Estimates from a network trained on simulations for known or invented materials

Q: What does ML-r2SCAN give for O4 Se1 Te1 (space group Ima2)?
A: The electronic permittivity by r2SCAN is 4.3.

Task: estimate the ML-r2SCAN result for potassium trifluoroberyllate (space group Cmme).
Answer: electronic permittivity by r2SCAN 1.9

Task: estimate the ML-HSE06 result for Ni6 O21 P4 V2 (space group C2/c).
Answer: electronic permittivity 3.7

Task: estimate the ML-r2SCAN result for sodium pertechnetate (space group P2_1/c).
Answer: electronic permittivity 2.8

Q: What does ML-HSE06 give for stannous pyrophosphate (space group P2_1/c)?
A: The electronic permittivity is 3.2.

Q: What does ML-r2SCAN give for Mg2AlNbO6 (space group I4/mmm)?
A: The electronic permittivity by r2SCAN is 4.2.

Q: What does ML-r2SCAN give for O32 Rh1 V8 Y7 (space group I-4)?
A: The electronic permittivity is 4.9.

Task: estimate the ML-HSE06, on the structure from r2SCAN+U result for Mg1 O14 Pd3 V4 (space group P-1).
Answer: electronic permittivity 4.8

Q: What does ML-r2SCAN give for Au1 C1 N1 S1 (space group C2/c)?
A: The electronic permittivity is 4.4.

Q: What does ML-HSE06 give for Cs3 Ga4 O15 Sb3 (space group R3m)?
A: The electronic permittivity is 3.1.

Q: What does ML-r2SCAN and r2SCAN+rVV10 give for Ag1 Al1 Mg1 Se4 Zn1 (space group P-1)?
A: The electronic permittivity is 5.6.

Task: estimate the ML-HSE06, on the structure from r2SCAN+rVV10 result for SrGe5(P2Se6)3 (space group P1).
Answer: electronic permittivity in HSE06 7.8

Q: What does ML-r2SCAN give for Ba3 In2 Na2 O21 S4 Zn2 (space group P2/c)?
A: The electronic permittivity by r2SCAN is 3.0.

Task: estimate the ML-HSE06 result for Cr1 H6 K3 O6 (space group R-3c).
Answer: electronic permittivity 2.5

Q: What does ML-HSE06 give for Sr3CrAl2S9 (space group C2/m)?
A: The electronic permittivity is 6.9.

Q: What does ML-HSE06 give for Ga3 Rb1 Se5 (space group P2/m)?
A: The electronic permittivity is 5.2.

Task: estimate the ML-HSE06 result for TlYS2 (space group R-3m).
Answer: electronic permittivity 6.4

Q: What does ML-r2SCANh give for NaAlO2 (space group Pna21)?
A: The electronic permittivity is 2.4.

Q: What does ML-r2SCAN give for Al1 Ca3 O20 Sc1 Ti7 (space group C2/c)?
A: The electronic permittivity is 4.5.

Q: What does ML-r2SCAN+U and HSE06 give for As1 Fe1 O3 (space group R-3)?
A: The electronic permittivity is 4.2.

Q: What does ML-r2SCAN give for Ba3 O8 Sr1 Yb2 (space group P2_1)?
A: The electronic permittivity by r2SCAN is 4.3.

Q: What does ML-r2SCAN give for Ba1 La2 Mn1 O5 (space group I4/mcm)?
A: The electronic permittivity by r2SCAN is 4.7.

Task: estimate the ML-r2SCAN+U and HSE06 result for Ce2 F4 S1 (space group R-3m).
Answer: electronic permittivity 3.6

Q: What does ML-HSE06 give for Cu5 Ga2 Mn3 O13 (space group P2_1)?
A: The electronic permittivity is 5.5.